Machine-learning estimates for known or invented materials

When the (11-20) surface of Cu3Sn (space group P63/mmc) is calculated with ML-DFT (r2SCAN), the surface energy per unit area is 1.02 J m-2.
When H(i) in ScAlN2 (space group Pna21) is calculated with an ML model of the study of a defect (r²SCAN, against HSE06's band edges) (remark: further charges may be stable), the mid-gap defect formation energy in the most favourable chemical-potential limit is 1.25 eV.
We ran ML-HSE06 + spin-orbit coupling on ZnSe0.9375Te0.0625/Si0.71875Ge0.28125 on In0.5625Al0.4375P(001) (remark: this method failed a lab check) and found that its valence band offset Ev(first layer) − Ev(second layer) is -0.85 eV.
When ZnHf2O5 (space group P63/mmc) is calculated with ML-DFT (r2SCAN), the effective mass of electrons is 0.50 mₑ.
When monolayer PtTe2 on Re(10-10) is calculated with ML-r²SCAN+rVV10 with HSE06 band edges (remark: this method failed a lab check), the n-type barrier height is 1.15 eV.
When AgLi2AsS4 (space group I-4) is calculated with ML-DFT (r2SCAN), the modulus of elasticity in shear is 14.5 GPa.
When Sr2TaWO6 (space group Fm-3m) is calculated with ML-r²SCAN+U, the estimated electronic band gap is 1.20 eV.
We ran ML-DFT (r2SCAN) on LiSc4Pt3 (space group I4/mmm) and found that its modulus of elasticity in shear is 43.8 GPa.